{"compound": "Al2 Ca2 Ge1 O7", "space_group": "P-42_1m, no. 113", "method": "ML-HSE06 hybrid DFT", "estimated energy gap [eV]": 5.74}
{"compound": "N4 Sn1 Sr4", "space_group": "C2/c, no. 15", "method": "ML-HSE06 hybrid DFT", "estimated energy gap [eV]": 1.70}
{"compound": "Cr1 Cu1 Dy1 S4", "space_group": "Imma, no. 74", "method": "ML-HSE06 hybrid DFT", "remark": "4f levels left out", "estimated energy gap [eV]": 0.05}
{"compound": "Cr1 O23 Sn7 Ti3", "space_group": "Fmm2, no. 42", "method": "ML-HSE06 hybrid DFT", "estimated energy gap [eV]": 2.24}
{"compound": "ordered Sn0.5Si0.5", "space_group": "Pnma, no. 62", "method": "ML-HSE06 hybrid DFT", "estimated energy gap [eV]": 0.00}
{"compound": "Ag12 Ge4 Sc4 Y3 Zr1", "space_group": "Pmmn, no. 59", "method": "ML-HSE06 hybrid DFT", "estimated energy gap [eV]": 0.00}
{"compound": "Pu1 Se2", "space_group": "Fmm2, no. 42", "method": "ML-HSE06 hybrid DFT", "estimated energy gap [eV]": 0.00}
{"compound": "In1 Ra4 Rb3 Se4 Te3", "space_group": "C2/m, no. 12", "method": "ML-HSE06 hybrid DFT", "estimated energy gap [eV]": 2.41}
{"compound": "Mg1 P3 Rb1 Si1 Sn1", "space_group": "C2/m, no. 12", "method": "ML-HSE06 hybrid DFT", "estimated energy gap [eV]": 1.83}
{"compound": "As4 Cu24 N32 Rh1 Ti3", "space_group": "I-42m, no. 121", "method": "ML-HSE06 hybrid DFT", "estimated energy gap [eV]": 0.00}
{"compound": "Cd2H4N2ClF", "space_group": "Pc", "method": "ML-HSE06 hybrid DFT", "estimated energy gap [eV]": 3.81}
{"compound": "B31 Bi1 N32", "space_group": "Imm2, no. 44", "method": "ML-HSE06+D3", "estimated energy gap [eV]": 2.09}
{"compound": "Al3 Na2 O18 Ta2 W1 Y4", "space_group": "P-3, no. 147", "method": "ML-HSE06 hybrid DFT", "estimated energy gap [eV]": 1.62}
{"compound": "C2 F1 Sc4", "space_group": "R-3m, no. 166", "method": "ML-HSE06 hybrid DFT", "estimated energy gap [eV]": 0.00}
{"compound": "Se14 Zn3", "space_group": "P3, no. 143", "method": "ML-HSE06+D3", "estimated energy gap [eV]": 1.84}
{"compound": "C2H18MnBi2O12S2", "space_group": "P-1, no. 2", "method": "ML-HSE06 hybrid DFT", "estimated energy gap [eV]": 4.10}